# ML estimates for materials that may not exist

We ran ML-r2SCAN on the (211) HfNbC2 surface in Fd-3m and found that its E_ads of COOH (r2SCAN) is -2.06 eV.
When Ta0.7P0.3O2.5 on a ML WS2 substrate is calculated with ML-r2SCAN with hybrid band edges (remark: a learned potential made the glass; this method failed a lab check), the conduction band offset (Ta0.7P0.3O2.5 relative to WS2) is 0.55 eV.